Estimated by a model fitted to DFT

Within ML-estimated r²SCAN+rVV10, Pm-3m BaSnO3(100) on P21/c XeF3(11-1) is found to have a work of separation of 0.8 J/m².
Within ML-estimated r²SCAN+rVV10, TaN(101̄0) [P6̄2m] on top of AuBr(001) (remark: this method failed a lab check: work of separation) is found to have a work of separation of 1.4 J/m².
Within ML-estimated r²SCAN+rVV10, PtSn(101̄0) on top of NbB(010) is found to have a work of separation of 3.2 J/m².
VN(100) on top of CuAu(001) was studied in ML-estimated r²SCAN+rVV10, where its work of separation equals 2.8 J/m².
Ge(111) on top of CaMg₂Sb₂(101̄1) was studied in ML-estimated r²SCAN+rVV10, where its work of separation equals 1 J/m².
Within ML-estimated r²SCAN+rVV10, P21/c TaON(100) on Fm-3m MnO(100) is found to have a work of separation of 1 J/m².
ScRh₃(110) on top of Ru₂Si(100) was studied in ML-estimated r²SCAN+rVV10, where its work of separation equals 5 J/m².
Within ML-estimated r²SCAN+rVV10, Im-3m V(100) on Imm2 Cu2GeTe3(010) is found to have a work of separation of 2.5 J/m².
Pm-3n V3Sn(111) on Im-3m Li(100) was studied in ML-estimated r²SCAN+rVV10, where its work of separation equals 1.9 J/m².
Within ML-estimated r²SCAN+rVV10, Fd-3m LiGa(111) on P63/mmc SrAgP(10-12) (remark: this method failed a lab check: work of separation) is found to have a work of separation of 1.1 J/m².
YRh₂(111) on top of TiGa₃(001) was studied in ML-estimated r²SCAN+rVV10, where its work of separation equals 3.1 J/m².
Within ML-estimated r²SCAN+rVV10, Pd₃Te₂(110) on top of Pd₃Sn(100) is found to have a work of separation of 2.6 J/m².
Within ML-estimated r²SCAN+rVV10, MoB₂(101̄4) on top of Mg₂Sn(111) (remark: this method failed a lab check: work of separation) is found to have a work of separation of 1.5 J/m².
TaB(010) on top of tetragonal GeO₂(101) was studied in ML-estimated r²SCAN+rVV10 (remark: this method failed a lab check: work of separation), where its work of separation equals 4.3 J/m².
TaIr₃(100) on top of CuAu₃(110) was studied in ML-estimated r²SCAN+rVV10, where its work of separation equals 4.2 J/m².
Al₄CO₄(110) on top of LiRhO₂(0001) was studied in ML-estimated r²SCAN+rVV10, where its work of separation equals 1.5 J/m².
RbN₃(001) on top of Hg₃S₂Cl₂(100) was studied in ML-estimated r²SCAN+rVV10, where its work of separation equals 0.4 J/m².
Within ML-estimated r²SCAN+rVV10, TaSb₂(001) on top of HfSe₂(0001) (remark: this method failed a lab check: work of separation) is found to have a work of separation of 1.1 J/m².
Within ML-estimated r²SCAN+rVV10, TaC(100) on top of MnO₂(100) (remark: this method failed a lab check: work of separation) is found to have a work of separation of 2.1 J/m².
P-3m1 Ba3MgNb2O9(10-12) on F-43m GaAs(110) was studied in ML-estimated r²SCAN+rVV10, where its work of separation equals 0.9 J/m².
Within ML-estimated r²SCAN+rVV10, Ca(111)/wurtzite-structured ZnO(101̄0) (remark: this method failed a lab check: a work of adhesion's change between two substrates) is found to have a work of separation of 1.8 J/m².
Ta₂C(0001) on top of Ti₅Al₂C₃(0001) was studied in ML-estimated r²SCAN+rVV10, where its work of separation equals 5.4 J/m².
SnS₂(0001) on top of Xe(110) was studied in ML-estimated r²SCAN+rVV10, where its work of separation equals 0.1 J/m².
Y₄C₅(100) on top of LaCuO₂(011̄2) was studied in ML-estimated r²SCAN+rVV10 (remark: this method failed a lab check: work of separation), where its work of separation equals 1.3 J/m².
Within ML-estimated r²SCAN+rVV10, ScSi(111) on top of Mo₂N(001) is found to have a work of separation of 3 J/m².
Within ML-estimated r²SCAN+rVV10, P-6m2 TaN(10-10) on F-43m CdSe(110) (remark: this method failed a lab check: work of separation) is found to have a work of separation of 0.5 J/m².
YCu₅(0001) on top of Ru(101̄1) was studied in ML-estimated r²SCAN+rVV10, where its work of separation equals 4.4 J/m².
VRh₃(110) on top of Zr(101̄0) was studied in ML-estimated r²SCAN+rVV10, where its work of separation equals 5.6 J/m².
Within ML-estimated r²SCAN+rVV10, RuO₂(100) on top of La₂GeI₂(0001) (remark: this method failed a lab check: work of separation) is found to have a work of separation of 0.3 J/m².
Within ML-estimated r²SCAN+rVV10, P63/mmc TlInS2(0001) on I-42m Cu2ZnGeSe4(101) is found to have a work of separation of 0.3 J/m².
SrSn₂As₂(0001) on top of Ni₂Ge(001) was studied in ML-estimated r²SCAN+rVV10, where its work of separation equals 1.8 J/m².
Ir(001)/orthorhombic perovskite-structured NaTaO₃(001) was studied in ML-estimated r²SCAN+rVV10 (remark: this method failed a lab check: a work of adhesion's change between two substrates), where its work of separation equals 1.4 J/m².